Estimated by a model fitted to DFT

kagome CoSn (0001)/cubic Sc3InN (110) stack; ML-r2SCAN+rVV10; ideal work of separation: 2.73 J m⁻²
hexagonal CdS (0001)B/rhombohedral Bi2Te2Se (0001) stack; ML-r2SCAN+rVV10; ideal work of separation: 0.35 J m⁻²
P4/mmm CoPt(001) on I-43d Cu15Si4(100); ML-r2SCAN+rVV10; ideal work of separation: 4.19 J m⁻²
La (111)/HfSi2 (101) interface; ML-r2SCAN+rVV10 (remark: this method has passed no lab check, and failed one on pairs that react); ideal work of separation: 2.7 J m⁻²